{"compound": "NbMoGe", "space_group": "Pnma, no. 62", "method": "ML-r2SCAN", "daylight through a 10 nm film [%]": 19.8}
{"compound": "ZrCoCuIn", "space_group": "F-43m", "method": "ML-r2SCAN", "daylight through a 10 nm film [%]": 30.8}
{"compound": "Hf₇InPt₂", "space_group": "I4/mmm, no. 139", "method": "ML-r2SCAN", "daylight through a 10 nm film [%]": 22.4}
{"compound": "Ba₂C₇O", "space_group": "C2/m, no. 12", "method": "ML-r2SCAN", "daylight through a 10 nm film [%]": 82.4}